Values estimated by a neural network for materials that may not exist

Compound; Symmetry; Case; Functional; Remark; Result
Mn2Zn3Mo10O35; Cc; O migration by the vacancy mechanism, charge: -2, path: the easiest; ML-HSE06 on a learned potential's paths; -; migration energy ΔEm 0.85 eV
crystalline YNi gate electrode on amorphous HfO2; -; -; ML-r²SCAN; a learned potential made the glass; rigid work of separation 3.63 J/m^2
bilayer of CrCuP2Se6; -; -; ML-r2SCAN+rVV10; this method failed a lab check; interlayer separation energy 0.274 J/m^2
Rh (001) on a CoSi (110) substrate; -; -; ML-r2SCAN+rVV10; this method failed a lab check; work of separation (WoS) 4.61 J/m^2